ML-r2SCAN predicts that the zirconium bismuth nitride Zr2Bi2N (P-3m1, trigonal) has a shear modulus of 18.5 GPa.

ML-r2SCAN gives the beryllium nickel oxide Be5NiO6 (C2/m, monoclinic) a shear modulus of 149 GPa.

ML-r2SCAN predicts that RuCu2NbSr2O6 (P1, triclinic) has a shear modulus of 53 GPa.

ML-r²SCAN+rVV10 predicts that GaNa2F5 (Immm) has a shear modulus of 29.5 GPa.

ML-r2SCAN gives the erbium scandium zinc boride ErSc3Zn2B6 (Pnma, orthorhombic) a shear modulus of 110 GPa.

ML-r²SCAN+rVV10 gives Sr2Cu2Ag2S (P-4) a shear modulus of 20.7 GPa.

ML-r2SCAN predicts that the Dy-Zn-Al compound DyZnAl (P63/mmc, hexagonal) has a shear modulus of 59 GPa.

ML-r2SCAN predicts that Ta16ZnSn12Ru3 (Cmce) has a shear modulus of 62 GPa.